{"formula": "ScCu5Al7", "sg": "Imm2", "xc": "ML-r2SCAN", "predicted band gap [eV]": 0.00}